Approximate values from a learned model for real and hypothetical materials

Crystal; Space group; System; Functional; Remark; Result
MgTe3O8; C2/c; (001) surface; ML-r2SCAN+rVV10; -; ionisation energy 6.44 eV
manganese palladium arsenide (Mn₂Pd₉As); #167; -; ML-r2SCAN; -; predicted bandgap 0.00 eV
AuInCl4; I-4; -; ML-r2SCAN+rVV10; -; predicted bandgap 1.88 eV
ZnAs₂ (zinc diarsenide); #33; -; ML-r2SCAN; -; predicted bandgap 1.31 eV
fcc Co(100)/Sb₂S₃(100) stack; -; -; ML-r2SCAN+rVV10; this method failed a lab check; work of separation (WoS) 1.90 J/m²
Nd-Cu-Ga compound NdCu₂Ga₂; #139; (103) surface plane; ML-r2SCAN; -; adsorption energy of H₂O calculated with the r²SCAN functional -0.73 eV
scandium zirconium nitride (Sc₃ZrN); #156; (0001) surface plane; ML-r2SCAN; -; electron work function 4.03 eV
GeSc₂Te₄ (310); #227; -; ML-RPBE; -; RPBE ΔE_ads(*H) 0.39 eV
monoclinic MoO₂(010) on LaSeF(101̄0); -; -; ML-r2SCAN+rVV10 with HSE06 band edges; this method failed a lab check; electron Schottky barrier 1.41 eV
Sr-Th-Al-Fe compound SrThAl₂₀Fe₄; #87; -; ML-r2SCAN; -; predicted bandgap 0.00 eV
GeInS2; C2/m; (100) surface; ML-r2SCAN+rVV10; -; electron work function 4.89 eV
Ag-Zn-Ga-Sn compound Ag₇ZnGa₂Sn₂; #47; (100) surface plane; an ML model of the study of adsorption in HSE06+D4 (starting from r2SCAN's structures); -; HCOO adsorption energy (HSE06+D4) -1.25 eV
MgZnBi; P-3m1; -; ML-r2SCAN; -; ΔHf -0.05 eV/atom
radium strontium palladium oxide (RaSrPdO₃); #44; -; ML-HSE06; -; high-frequency dielectric constant ε∞ 4.72
F-43m CuBr(110) on F-43m AlP(110); -; -; ML-r2SCAN+rVV10 with HSE06 band edges; -; ΔEv (CuBr relative to AlP) 0.16 eV
Ni(100)/1L-InSe junction; -; -; ML-r2SCAN+rVV10; -; energy per unit area to separate the interface into unrelaxed slabs 1.88 J/m²
melt-quenched amorphous Ta₂O₅–Nb₂O₅–HfO₂ (46.3 mol% Ta₂O₅, 19 mol% Nb₂O₅, 34.7 mol% HfO₂); -; -; ML-r2SCAN; a learned potential made the glass; static k value 18.9
Ni(111)/NaCl(001); -; -; ML-r2SCAN+rVV10 with HSE06 band edges; -; electron Schottky barrier 2.73 eV
Sc₂S₃ (scandium(III) sulfide); #62; S–Sc exchange defect, charge: 0; ML-r2SCAN+rVV10; -; defect formation energy E_form of a closely spaced antisite pair 5.76 eV
Ni-Rh-Cu compound Ni₂RhCu; #139; -; ML-r2SCAN; -; electrical resistivity at 300 K 6.2 μΩ cm
alpha-PbMgNa₂; -; -; ML-r2SCAN; -; bulk modulus B 23.7 GPa
Y-Ni-Cu compound YNi₄₇Cu₁₆; #139; -; ML-r2SCAN; -; ΔHf 0.02 eV/atom
CdCuAgSiSe₄; #82; T/K = 300; ML-r2SCAN; -; lattice thermal conductivity κ_pure of isotopically pure material 1.17 W m-1 K-1
anti-bixbyite zinc nitride; -; substitutional Y impurity at the Zn site; ML-r2SCAN with HSE06 band edges; further charges may be stable; ε(+/0) − Ev 0.94 eV